Surrogate-model predictions

GaAs (gallium arsenide), As-site Cl next to As-site Si / surrogate HSE / binding energy (positive if they attract) (Cl_As(0) + Si_As(-1) → Cl_As–Si_As(-1)): 0.17 eV
β-gallium(III) oxide [C2/m, No. 12], Ga-site Be next to Ga-site Sc / surrogate HSE / binding energy (positive if they attract) (between neutral defects): 0.09 eV
alpha-aluminum oxide, interstitial Cu next to interstitial H / ML-HSE / binding energy (positive if they attract) (between neutral defects): 4.07 eV
C [Fd-3m], S on C's site next to interstitial Cr / ML-predicted HSE / binding energy (positive if they attract) (S_C(-1) + Cr_i(-1) → S_C–Cr_i(-2)): 3.27 eV